Surrogate-model predictions

Formula & Symmetry & Case & Functional & Binding energy (positive if they attract) (between neutral defects) [eV] \\
\hline
monoclinic HfO2 & P21/c & B on Hf's site next to Y on Hf's site & ML-predicted HSE06 & 1.6 \\